Throughout this document, values are a machine-learned model's estimates of what the named functional would produce, not calculations or measurements. Some random noise has been added.

Evaluating the binding energy for the Zn interstitial with Bi on a host lattice site as its nearest neighbour in Si (Fd-3m) (remark: all defects neutral) with surrogate HSE06 gives about 0.05 eV.
The surrogate HSE06 prediction for the interstitial detachment energy (cost of moving the added interstitial far from the cluster, all species neutral) of the defect in Ge (Fd-3m) made by adding an extra Ni atom between lattice sites to a vacancy whose nearest neighbours include three Sb is about 2.3 eV.
In the surrogate HSE06 description of interstitial W added to a vacancy with four S on neighbouring lattice sites in Si (Fd-3m) (remark: all defects neutral), the interstitial trapping energy is 0.4 eV.
In this work, the association energy (energy released on pairing, with all species neutral) for substitutional Ru on the Ge site next to Se occupying one Si site in SiGe, ordered as zinc blende (the real alloy is random) at the surrogate HSE06 level is about 1.9 eV.
This section concerns a vacancy with two Be and one S on neighbouring lattice sites in germanium, whose total binding energy (energy released on assembling the neutral cluster from isolated neutral defects) in surrogate HSE06 is 3.4 eV.
